Surrogate-model predictions

| Compound | Symmetry | System | Functional | Remark | Result |
|---|---|---|---|---|---|
| bixbyite In2O3 | - | first-neighbour pair formed by Sr on the In sublattice and a single F atom replacing O | ML-estimated HSE06 | - | binding energy (positive if they attract) (F_O(+1) + Sr_In(-1) → F_O–Sr_In(0)) 0.76 eV |
| monoclinic ZrO2 | P21/c | single P atom replacing Zr as a nearest neighbour of N at an interstitial site | ML-estimated HSE06 | shallow levels aren't counted | thermodynamic charge transition level (+3/+2) from the valence band 1.81 eV |
| germanium | - | extra, interstitial Cu atom beside a Mn atom occupying a Ge site | ML-predicted HSE06 | - | binding energy with pair and constituents neutral 0.98 eV |
| SiC | F-43m | Re migration by the interstitial mechanism, 3C, charge +1 | ML-HSE06 | - | migration barrier 2.58 eV |
| h-BN | P63/mmc | Ga_B substitutional defect adjacent to one H atom in an interstitial position | estimated HSE06 | - | neutral-state association energy 1.07 eV |
| MgO | Fm-3m | S_O substitution paired with S at an O site | ML-estimated HSE06 | - | pair binding energy (S_O(+1) + S_O(+2) → S_O–S_O(+3)) 1.22 eV |
| CaF2 | Fm-3m | migration of interstitial Ge, fluorite-type, charge +2 | estimated HSE06 | - | kinetic barrier to long-range diffusion 1.66 eV |
| ZnO | P63mc | interstitial Co diffusion, wurtzite, charge 0 | ML-r2SCAN | - | migration barrier 0.43 eV |
| α-Al2O3 | - | Cu_i-H_i pair | ML-estimated HSE06 | - | binding energy (Fermi level at mid-gap) 0.04 eV |
| HfO2 | Pca21 | Y hopping via vacancies, polar orthorhombic, on Hf's site, paired with a vacancy of Hf, charge -5 | ML-predicted r2SCAN | - | kinetic barrier to long-range diffusion 2.68 eV |
| zinc-blende SiGe | - | complex of Zn on the Si site and an extra, interstitial F atom, an ordered alloy | ML-HSE06 | shallow levels aren't counted | -1/-3 ionization level above the VBM 1.09 eV |
| wurtzite AlN | - | Ba substituting for Al as a nearest neighbour of one Ge atom in place of a host Al atom | ML-HSE06 | shallow levels aren't counted | energy of the +1/0 transition above the valence band top 1.18 eV |
| β-Si3N4 | - | C_N-Mn_i complex | ML-estimated HSE06 | - | binding energy for C_N(-1) + Mn_i(-1) → C_N–Mn_i(-2) -0.26 eV |
| α-quartz SiO2 | - | nearest-neighbor pair of substitutional aluminum on the silicon sublattice and silver on the silicon site | estimated HSE06 | shallow levels aren't counted | +1/0 charge-state transition energy above the VBM 0.49 eV |
| diamond (C) | - | In at a site normally held by C in the first coordination shell of one Cd atom in place of a host C atom | ML-HSE06 | - | binding energy associated with Cd_C(0) + In_C(-1) → Cd_C–In_C(-1) 4.15 eV |
| β-Ga2O3 | - | Mo occupying one Ga site and a single K interstitial on neighbouring sites | surrogate HSE06 | shallow levels aren't counted | E(+2/+1) − E_VBM 2.71 eV |
| anatase TiO2 | - | Sc_Ti-V_Ti pair | surrogate HSE06 | - | binding energy evaluated at the conduction band's bottom -0.28 eV |
| zinc-blende GaP | - | nearest-neighbour configuration of one N atom in place of a host P atom and one Nb atom in place of a host Ga atom | ML-HSE06 | - | complex binding energy for total charge +2 -0.03 eV |
| fcc Pt | - | O on the Pt site paired with a Pt vacancy | surrogate r2SCAN | - | migration barrier 0.88 eV |
| wurtzite GaN | - | nearest-neighbour pair of Re on the Ga sublattice and the In-on-Ga substitution | estimated HSE06 | shallow levels aren't counted | ε(+1/0) − E_V 2.54 eV |
| ZrN | Fm-3m | As hopping via vacancies, rock-salt, on N's site, paired with a vacancy of N | ML-predicted r2SCAN | - | diffusion barrier 4.44 eV |
| HfSiO4 | I41/amd | interstitial C next to interstitial H | estimated HSE06 | shallow levels aren't counted | +3/+1 level relative to the VBM 2.55 eV |
| GaSb-I | - | Ag on Ga's site next to Ga on Sb's site | ML-predicted HSE06 | shallow levels aren't counted | thermodynamic charge transition level (0/-1) from the valence band 0.19 eV |
| Si-I | - | N at a site normally held by Si and Pd on the Si sublattice on neighbouring sites | ML-estimated HSE06 | - | complex binding energy for total charge 0 1.55 eV |